Estimates, from a fitted model

# ML-estimated elastic modulus [GPa]; ML-estimated bulk modulus B [GPa]; ML-estimated thermal conductivity [W/(m K)]; ML-estimated shear modulus G [GPa]; ML-estimated Debye temperature [kelvin]
P0.1401Al0.7939Fe0.156Cu0.91: 159 130 24 60 385
Mg2Co12N7: 221 210 3.7 84 478
SrSn3 intermetallic: 53 40 13 19.5 196
HfZr4CN4: 404 240 50 167 553
Nd2Ca2O7 (neodymium calcium oxide): 129 110 2.4 51 417
Nb6.26Co6.74 intermetallic: 242 220 13 84 388
NiMn2 intermetallic: 170 100 25 67 411
Ti0.8Te0.2: 127 110 3.1 47.2 301